# Values estimated by a neural network (not first-principles results)

crystal, space group, method, predicted energy band gap [eV]
NbFe2Al8, C2/m, ML-r2SCAN, 0.00